ML-r2SCAN predicts that amorphous Ta57Te43 oxide (remark: a learned potential made the glass) has a static relative permittivity of 20.8.
ML-r2SCAN predicts that amorphous Sn47Ge42Si11 oxide (remark: a learned potential made the glass) has a static relative permittivity of 10.1.
ML-r2SCAN gives amorphous As-Ge-Se-Sb (27 at.% Ge, 20 at.% Se and 19 at.% Sb, balance As) (remark: a learned potential made the glass) a static relative permittivity of 23.1.
ML-r2SCAN predicts that amorphous Mg-N-Co (21 at.% N and 18 at.% Co, balance Mg, 2.552 g/cc) (remark: a learned potential made the glass) has a static relative permittivity of 14.5.
ML-r2SCAN gives amorphous Nb39Al39Se22 oxide (remark: a learned potential made the glass) a static relative permittivity of 12.4.
ML-r2SCAN predicts that amorphous S-Ge-Se-Sb (35 at.% Ge, 17 at.% Se and 10 at.% Sb, balance S) (remark: a learned potential made the glass) has a static relative permittivity of 15.5.
ML-r2SCAN gives amorphous B-Si-O (cation ratio B:Si = 80:20) (remark: a learned potential made the glass) a static relative permittivity of 3.64.
ML-r2SCAN gives amorphous W-Ti-O (cation ratio W:Ti = 94:6) (remark: a learned potential made the glass) a static relative permittivity of 12.7.